Approximate values: calculated results with some random noise added.

The approximate DFT (r2SCAN) number for the partition energy (inside Si0.5Ge0.5 less inside Si) of Pb in place of Ge or Si at the interface of Si0.5Ge0.5 on Si(111) (1.95×10¹⁴ per cm²) (remark: the alloy is an ordered stand-in) is about 0.0 eV.
If you need the partition energy (inside AlN less inside GaN) for Mn incorporated on Al or Ga sites at the AlN/GaN(0001) heterojunction interface (2.85·10¹⁴ at./cm²) (remark: a nearly equal site gives another shift), approximate DFT (r2SCAN) gives about -0.20 eV.
Based on approximate hybrid DFT (HSE06), the partition energy (inside Al0.25Ga0.75N less inside GaN) for substitutional P on the N site at the Al0.25Ga0.75N/GaN(0001) interface (2.85·10¹⁴ at./cm²) is estimated at 0.35 eV.
Note that the approximate hybrid DFT (HSE06) partition energy (inside Ge less inside Si) for the Li interstitial at the interface between Ge and the Si(001) substrate (1.69·10¹⁴ at./cm²) is 0.12 eV.
Turning to Bi in place of Ge or Si at the interface of Si0.5Ge0.5 on Ge(001) (1.55×10¹⁴ per cm²) (remark: the alloy is an ordered stand-in), the approximate hybrid DFT (HSE06) partition energy (inside Si0.5Ge0.5 less inside Ge) amounts to -0.10 eV.
For the Si0.75Ge0.25/Si(110) heterojunction with C on an interfacial Ge or Si site (1.19·10¹⁴ at./cm²) (remark: the alloy is an ordered stand-in), the partition energy (inside Si0.75Ge0.25 less inside Si) expected from approximate DFT (r2SCAN) is about -0.15 eV.
We consider P in place of Ge or Si at the interface of Si0.5Ge0.5 on Si(111) (1.95×10¹⁴ per cm²) (remark: the alloy is an ordered stand-in), for which the approximate DFT (r2SCAN) partition energy (inside Si0.5Ge0.5 less inside Si) is 0.19 eV.
Within approximate hybrid DFT (HSE06), the partition energy (inside Ge less inside Si) for the Ge/Si(001) heterojunction with Te on an interfacial Ge or Si site (1.69·10¹⁴ at./cm²) comes to 0.07 eV.
For the partition energy (inside Si0.5Ge0.5 less inside Si) of the Si0.5Ge0.5/Si(110) heterojunction with P on an interfacial Ge or Si site (1.19·10¹⁴ at./cm²) (remark: the alloy is an ordered stand-in), approximate DFT (r2SCAN) yields about -0.06 eV.
Using approximate hybrid DFT (HSE06), we find that the partition energy (inside Al0.25Ga0.75N less inside GaN) for substitutional Bi on the N site at the Al0.25Ga0.75N/GaN(0001) interface (2.85·10¹⁴ at./cm²) is 0.27 eV.
The partition energy (inside In0.5Al0.5As less inside InP) that approximate hybrid DFT (HSE06) assigns to Ga incorporated on Al or In sites at the In0.5Al0.5As/InP(001) heterojunction interface (1.43·10¹⁴ at./cm²) is about -0.02 eV.
Approximate hybrid DFT (HSE06) partition energy (inside Si less inside Si0.75Ge0.25) for Be substituting for Ge or Si at the Si/Si0.75Ge0.25(001) interface (1.66·10¹⁴ at./cm²) (remark: the alloy is an ordered stand-in): 0.40 eV.
What does approximate hybrid DFT (HSE06) give for the partition energy (inside Al0.25Ga0.75As less inside GaAs) of substitutional Se on the As site at the Al0.25Ga0.75As/GaAs(001) interface (1.56·10¹⁴ at./cm²)? about -0.14 eV.
With the approximate DFT (r2SCAN) functional, the partition energy (inside In0.5Ga0.5P less inside GaAs) for C incorporated on As or P sites at the In0.5Ga0.5P/GaAs(001) heterojunction interface (1.56·10¹⁴ at./cm²) works out to 0.17 eV.
What does approximate hybrid DFT (HSE06) give for the partition energy (inside Ge less inside Si0.25Ge0.75) of Zn substituting for Ge or Si at the interface of Ge grown on Si0.25Ge0.75(001) (1.59·10¹⁴ at./cm²) (remark: the alloy is an ordered stand-in)? about -0.17 eV.
The approximate DFT (r2SCAN) prediction for the partition energy (inside Si0.75Ge0.25 less inside Si) of the Si0.75Ge0.25/Si(110) heterojunction with Bi on an interfacial Ge or Si site (1.19·10¹⁴ at./cm²) (remark: the alloy is an ordered stand-in) is about -0.09 eV.
